These calculated values have been blurred a little, so none is exact

| crystal | system | theory | remark | result |
|---|---|---|---|---|
| alpha-quartz SiO2 | B at a Si site paired with a H atom at an interstitial site | approximate HSE06 | B_Si–H_i(-2) is lower with its parts further apart; the host may rearrange around B_Si–H_i(-2) | binding energy (positive if they attract) (Fermi level at the conduction band's bottom) -1.33 eV |
| wurtzite GaN | one Ca atom in place of a host Ga atom in the first coordination shell of the N monovacancy | approximate HSE06 | - | binding energy (positive if they attract) (Ca_Ga(0) + v_N(+2) → Ca_Ga–v_N(+2)) 2.73 eV |